Provenance: each value below was estimated by a machine-learned model emulating the named method, and none was calculated or measured. Some random noise has been added.

With the ML-estimated hybrid DFT (HSE06) functional, the binding energy (positive if they attract) (between neutral defects) for Ni on Ga's site next to Sb on As's site in zinc-blende GaAs (F-43m) works out to -0.1 eV.
Applied to NbIr (relaxed from COD 2310164) on Si(001) with beryllium occupying one Si site at the interface (remark: an idealized interface), ML-estimated DFT (r2SCAN) gives the solute segregation energy (energy with the dopant at its preferred interface site less that with it in the semiconductor) as -2.7 eV.
For the Co(0001)/tetragonal zirconia-structured HfO2(001) interface with 7.1 atoms of chlorine per square nanometre (remark: not checked against measurements), the ML-estimated DFT (r2SCAN) relaxed work of separation is 0.0 J/m2.
The segregation energy (energy change on moving the dopant from inside the semiconductor to its most stable interface site) for an interface between V3Pt (relaxed from COD 1538794) and Si(111) containing substitutional antimony on the Si site (remark: an idealized interface), according to ML-estimated DFT (r2SCAN), is -0.5 eV.
The value we adopt for the ML-estimated r2SCAN+rVV10 separation energy per unit area (after relaxation, impurity kept on the side that minimizes the energy) of the Ni(001)/TiN(001) interface after the addition of 2.5 atoms of nitrogen per square nanometre (remark: this method has passed no lab check, and failed one on pairs that react) is about 2.2 J/m2.
We consider manganese at an interstitial site at the interface that Ge(001) forms with Sc (hcp) (remark: an idealized interface), for which the ML-estimated DFT (r2SCAN) segregation energy (final minus initial energy as the dopant leaves the semiconductor interior for the best interface site) is about -2.31 eV.
According to ML-estimated hybrid DFT (HSE06), the binding energy E_b (energy released on pairing) for neutral defects for Y on Al's site next to interstitial Co in theta-Al2O3 (C2/m) equals 0.5 eV.
Result for an interstitial gold atom at the interface of AuSn on Si(110) (remark: an idealized interface), ML-estimated DFT (r2SCAN) level, interfacial segregation energy: -2.76 eV.
Q: What is the ML-estimated hybrid DFT (HSE06) binding energy (positive if they attract) (between neutral defects) for the (C_i + Cu_La) complex in rhombohedral perovskite LaAlO3? A: 3.6 eV.
